Surrogate-model predictions

When the Ti₂InN(0001) (P6₃/mmc)/Li₂S(111) (Fm3̄m) interface is calculated with ML-predicted r2SCAN+rVV10 (remark: this method failed a lab check: work of separation), the work of separation W_sep is 1.08 J/m2.
We ran ML-predicted r2SCAN+rVV10 on the W₂C(101) (Pbcn)/CrO₂(110) (P4₂/mnm) interface and found that its work of separation W_sep is 3.13 J/m2.
When Fm-3m Cu(110) on Cmcm ZrSi2(010) is calculated with ML-predicted r2SCAN+rVV10, the work of separation W_sep is 3.81 J/m2.
When the Ge(111) (Fd3̄m)/SrZnO₂(100) (Pnma) interface is calculated with ML-predicted r2SCAN+rVV10, the work of separation W_sep is 1.04 J/m2.
We ran ML-predicted r2SCAN+rVV10 on the ThRh₃(110) (Pm3̄m)/CoGa(110) (Pm3̄m) interface and found that its work of separation W_sep is 4.24 J/m2.
We ran ML-predicted r2SCAN+rVV10 on the MoB₂(101̄4) (R3̄m)/PbTe(111) (Fm3̄m) interface (remark: this method failed a lab check: work of separation) and found that its work of separation W_sep is 1.19 J/m2.
We ran ML-predicted r2SCAN+rVV10 on the LaPb₃(110) (Pm3̄m)/Mg₂Sn(110) (Fm3̄m) interface (remark: this method failed a lab check: work of separation) and found that its work of separation W_sep is 1.38 J/m2.
We ran ML-predicted r2SCAN+rVV10 on Fm-3m LaS(100) on R-3m CuFeO2(01-12) (remark: this method failed a lab check: work of separation) and found that its work of separation W_sep is 1.17 J/m2.
We ran ML-predicted r2SCAN+rVV10 on Sn(100) in contact with N-ended tungsten carbide-structured TaN(101̄2) (remark: this method has passed no lab check, and failed one on pairs that react) and found that its work of separation W_sep is 1.24 J/m2.
We ran ML-predicted r2SCAN+rVV10 on the Ga(001) (Cmce)/LaZn(110) (Pm3̄m) interface and found that its work of separation W_sep is 2.21 J/m2.
When the CaS(100) (Fm3̄m)/Ba₅Sb₄(100) (Cmce) interface is calculated with ML-predicted r2SCAN+rVV10, the work of separation W_sep is 0.49 J/m2.
We ran ML-predicted r2SCAN+rVV10 on the NbIr₃(100) (Pm3̄m)/PtSb(101̄0) (P6₃/mmc) interface and found that its work of separation W_sep is 3.14 J/m2.
When the SrAu₂O₄(110) (I4₁/a)/SrCO₃(100) (Pnma) interface is calculated with ML-predicted r2SCAN+rVV10, the work of separation W_sep is 1.22 J/m2.
We ran ML-predicted r2SCAN+rVV10 on the Nb₅Te₄(110) (I4/m)/MgF₂(100) (P4₂/mnm) interface (remark: this method failed a lab check: work of separation) and found that its work of separation W_sep is 0.35 J/m2.
When the Si₃Ge(112) (P4̄m2) [diamond structure (110)]/CaSnO₃(101̄4) (R3̄) interface is calculated with ML-predicted r2SCAN+rVV10, the work of separation W_sep is 2.16 J/m2.
We ran ML-predicted r2SCAN+rVV10 on Ni(111) in contact with Ta₂Si(101) (remark: this method has passed no lab check, and failed one on pairs that react) and found that its work of separation W_sep is 4.44 J/m2.
When the TiSi₂(010) (Cmcm)/Gd₂BiO₂(001) (I4/mmm) interface is calculated with ML-predicted r2SCAN+rVV10, the work of separation W_sep is 2.54 J/m2.
We ran ML-predicted r2SCAN+rVV10 on W(110) in contact with MgF₂(101) (remark: this method failed a lab check: a work of adhesion's change between two substrates) and found that its work of separation W_sep is 0.78 J/m2.
We ran ML-predicted r2SCAN+rVV10 on the YRh₂(111) (Fd3̄m)/V₆C₅(0001) (P3₁12) interface and found that its work of separation W_sep is 4.34 J/m2.
When I-42m V3S(110) on I4/mmm Sr4As2O(001) is calculated with ML-predicted r2SCAN+rVV10 (remark: this method failed a lab check: work of separation), the work of separation W_sep is 1.04 J/m2.
When the Nb(110) (Im3̄m)/Nb₂O₅(001) (C2/c) interface is calculated with ML-predicted r2SCAN+rVV10 (remark: this method failed a lab check: work of separation), the work of separation W_sep is 2.61 J/m2.
When the LiCl(100) (Fm3̄m)/NaErS₂(101̄4) (R3̄m) interface is calculated with ML-predicted r2SCAN+rVV10, the work of separation W_sep is 0.41 J/m2.
When the SnO₂(101) (P4₂/mnm)/GdScO₃(110) (Pnma) interface is calculated with ML-predicted r2SCAN+rVV10, the work of separation W_sep is 2.32 J/m2.
We ran ML-predicted r2SCAN+rVV10 on the PdCoO₂(0001) (R3̄m)/Tb₂O₂Te(103) (I4/mmm) interface (remark: this method failed a lab check: work of separation) and found that its work of separation W_sep is 2.77 J/m2.
We ran ML-predicted r2SCAN+rVV10 on R32 Ni3Se2(01-12) on R-3m Sr2NI(10-14) (remark: this method failed a lab check: work of separation) and found that its work of separation W_sep is 0.42 J/m2.
When the CuAl₂(101) (I4/mcm)/Co(100) (Fm3̄m) interface is calculated with ML-predicted r2SCAN+rVV10, the work of separation W_sep is 3.66 J/m2.
When the CaTi₂O₄(021) (Cmcm)/TaP(101) (I4₁md) interface is calculated with ML-predicted r2SCAN+rVV10, the work of separation W_sep is 2.84 J/m2.
We ran ML-predicted r2SCAN+rVV10 on the TiRu(100) (Pm3̄m)/AcH₂(110) (Fm3̄m) interface and found that its work of separation W_sep is 2.45 J/m2.
We ran ML-predicted r2SCAN+rVV10 on the Nb₃Te₄(101̄0) (P6₃/m)/SrGa₄(103) (I4/mmm) interface and found that its work of separation W_sep is 1.11 J/m2.
We ran ML-predicted r2SCAN+rVV10 on Ba(110) in contact with B-ended W₂B(001) (remark: this method has passed no lab check, and failed one on pairs that react) and found that its work of separation W_sep is 2.16 J/m2.
When CuAu(101) in contact with Nb₂O₅(110) is calculated with ML-predicted r2SCAN+rVV10 (remark: this method failed a lab check: a work of adhesion's change between two substrates), the work of separation W_sep is 0.78 J/m2.
When the HfIr₃(100) (Pm3̄m)/GaP(100) (F4̄3m) interface is calculated with ML-predicted r2SCAN+rVV10 (remark: this method failed a lab check: work of separation), the work of separation W_sep is 4.38 J/m2.